Output of a DFT surrogate for real and hypothetical materials (not first-principles results)

Calculations on Sc3Cu6Ga5 (space group Immm, #71) with ML-r²SCAN yield a −Re(ε)/Im(ε) at a wavelength of 633 nm of 0.40.